{"compound": "orthorhombic Ti7Th5Si4C6", "space_group": "No. 62", "method": "ML-r²SCAN", "plasma frequency ωp [eV]": 1.72}
{"compound": "hexagonal rhenium", "space_group": "No. 194", "system": "Cu in dilute solid solution", "method": "ML-r²SCAN", "solution enthalpy referenced to the pure solute element [eV]": 0.74}
{"compound": "CuNiMnO4", "space_group": "P4322", "system": "Ni and Cu on each other's sites, charge: 0", "method": "ML-r2SCAN+U", "energy cost of swapping two nearby atoms [eV]": 0.23}
{"compound": "solid solution of indium in palladium at a temperature of 850 K", "method": "ML-r²SCAN", "free energy change per solute atom on segregation from the bulk to grain boundaries [eV]": -0.09}
{"compound": "rhombohedral antimony", "space_group": "No. 166", "system": "Si in dilute solid solution", "method": "ML-r2SCAN+rVV10", "solution enthalpy referenced to the pure solute element [eV]": 0.69}
{"compound": "trigonal lanthanum mercury antimonide LaHg2Sb2", "space_group": "No. 164", "method": "ML-r2SCAN+rVV10", "shear modulus [GPa]": 13.1}
{"compound": "a-Al2O3-SiO2-Y2O3 (42.8 mol% Al2O3 and 2.2 mol% Y2O3, balance SiO2)", "method": "an ML model of a learned potential", "volumetric mass density [g/cc]": 2.68}
{"compound": "trigonal intermetallic Pd2Cd(11-22) surface", "space_group": "No. 164", "method": "ML-r2SCAN+rVV10", "WF [eV]": 4.64}
{"compound": "tetragonal chromium barium platinum oxide CrBaPtO6", "space_group": "No. 102", "system": "for T = 300 K", "method": "ML-r2SCAN+U", "lattice thermal conductivity without isotope scattering [W/m·K]": 4.3}
{"compound": "LaNiBC", "space_group": "P4/nmm", "method": "ML-PBEsol", "shear modulus [GPa]": 67}
{"compound": "hexagonal intermetallic CaZn2", "space_group": "No. 194", "method": "ML-r²SCAN", "bulk resistivity at room temperature [μΩ cm]": 24.1}
{"compound": "orthorhombic sodium nitrite", "space_group": "No. 44", "method": "ML-r²SCAN", "shear modulus [GPa]": 12.6}